Estimated by a model fitted to DFT

Task: estimate the ML-predicted r²SCAN+rVV10 result for La(001) on top of Al-terminated 211 MAX-structured Ta2AlC(0001) (remark: this method has passed no lab check, and failed one on pairs that react).
Answer: separation work 2.32 J/m^2

Task: estimate the ML-predicted r²SCAN+rVV10 result for Pm-3m LaSn3(100) on Pm-3m ScPt(110).
Answer: ideal work of separation (W_sep) 1.94 J/m^2

Q: What does ML-predicted r²SCAN+rVV10 give for Pm-3m NbIr3(111) on Im-3m Ta(111)?
A: The ideal work of separation (W_sep) is 4.87 J/m^2.

Q: What does ML-predicted r²SCAN+rVV10 give for Nb(110) on Si2N2O(110) (sinoite structure) (remark: this method failed its lab check)?
A: The separation work is 2.56 J/m^2.